Estimated by a model fitted to DFT

{"compound": "monoclinic HfO2", "space_group": "P21/c", "system": "nearest-neighbor pair of substitutional Zr on the Hf sublattice and Fe on the Hf site", "method": "ML-estimated HSE06", "remark": "shallow levels aren't counted", "+1/0 transition level relative to the CBM (downward) [eV]": 4.96}